Machine-learning estimates, not calculations

Task: estimate the surrogate r2SCAN+rVV10 result for ZrTe(10-10) (P-6m2)/TiAl(001) (P4/mmm).
Answer: W_sep 2.31 J/m²

Q: What does surrogate r2SCAN+rVV10 give for SrSn(111) (Cmcm)/NbAs(103) (I41md)?
A: The W_sep is 1.27 J/m².

Task: estimate the surrogate r2SCAN+rVV10 result for SrNbO3(100) (Pnma)/BaCl2(100) (Pnma) (remark: this method failed a lab check: work of separation).
Answer: W_sep 0.53 J/m²

Q: What does surrogate r2SCAN+rVV10 give for InTe(111) (Fm-3m)/MgPd(111) (Pm-3m)?
A: The W_sep is 2.32 J/m².

Q: What does surrogate r2SCAN+rVV10 give for the Sc-terminated ScB2(11−21) (aluminium diboride structure)–Re(0001) interface (remark: this method has passed no lab check, and failed one on pairs that react)?
A: The W_sep is 2.97 J/m².

Task: estimate the surrogate r2SCAN+rVV10 result for NiTe2(0001) (P-3m1)/Nb3Sn(111) (Pm-3n).
Answer: W_sep 2.41 J/m²

Task: estimate the surrogate r2SCAN+rVV10 result for SmRh(110) (Pm-3m)/Sr2GeSe4(100) (Ama2) (remark: this method failed a lab check: work of separation).
Answer: W_sep 1.33 J/m²

Task: estimate the surrogate r2SCAN+rVV10 result for Cu2ZnSnSe4(001) (I-4)/CaHBr(001) (P4/nmm).
Answer: W_sep 0.34 J/m²

Q: What does surrogate r2SCAN+rVV10 give for the W2C(101) (ζ-Fe2N structure)–Pd(001) interface (remark: this method has passed no lab check, and failed one on pairs that react)?
A: The W_sep is 4.35 J/m².

Q: What does surrogate r2SCAN+rVV10 give for NbGa3(001) (I4/mmm)/Ho(10-10) (P63/mmc)?
A: The W_sep is 3.13 J/m².

Task: estimate the surrogate r2SCAN+rVV10 result for Fe(100) (Im-3m)/ZrTe(11-20) (P-6m2).
Answer: W_sep 2.31 J/m²

Q: What does surrogate r2SCAN+rVV10 give for Im-3m V(100) on I4/mcm Zr2Ni(211)?
A: The W_sep is 4.18 J/m².

Task: estimate the surrogate r2SCAN+rVV10 result for CuInS2(110) (I-42d)/TlInSe2(110) (I4/mcm).
Answer: W_sep 0.92 J/m²

Q: What does surrogate r2SCAN+rVV10 give for AcCl3(10-10) (P63/m)/YOF(01-12) (R-3m)?
A: The W_sep is 0.39 J/m².

Task: estimate the surrogate r2SCAN+rVV10 result for Bi4Se3(0001) (R-3m)/Co(10-10) (P63/mmc).
Answer: W_sep 1.63 J/m²

Task: estimate the surrogate r2SCAN+rVV10 result for F-43m CuBr(100) on I-4 Cu2ZnSnS4(100).
Answer: W_sep 1.36 J/m²

Q: What does surrogate r2SCAN+rVV10 give for I-42d SiO2(110) on Pnma Sr3GeO(010)?
A: The W_sep is 2.84 J/m².

Task: estimate the surrogate r2SCAN+rVV10 result for F-43m ScPtSb(100) on F-43m TiPtSn(100).
Answer: W_sep 3.03 J/m²

Task: estimate the surrogate r2SCAN+rVV10 result for NdCd(100) (Pm-3m)/LaRu2(111) (Fd-3m).
Answer: W_sep 2.77 J/m²

Task: estimate the surrogate r2SCAN+rVV10 result for P63/mmc Re(10-11) on P-3m1 PtSe2(0001).
Answer: W_sep 2.09 J/m²

Q: What does surrogate r2SCAN+rVV10 give for Sb2Se3(101) (Pnma)/AgInS2(110) (I-42d)?
A: The W_sep is 0.34 J/m².

Q: What does surrogate r2SCAN+rVV10 give for P-3m1 Sb2Te(0001) on P63/mmc SrIn2P2(0001) (remark: this method failed a lab check: work of separation)?
A: The W_sep is 1.21 J/m².

Task: estimate the surrogate r2SCAN+rVV10 result for Ru(10-11) (P63/mmc)/GaN(10-10) (P63mc) (remark: this method failed a lab check: work of separation).
Answer: W_sep 2.68 J/m²

Q: What does surrogate r2SCAN+rVV10 give for P63/mcm Ti5Si3(0001) on P-3m1 Ni2In3(01-11)?
A: The W_sep is 2.85 J/m².

Q: What does surrogate r2SCAN+rVV10 give for TaAs(103) (I41md)/AgAuF4(112) (I4/mcm) (remark: this method failed a lab check: work of separation)?
A: The W_sep is 1.95 J/m².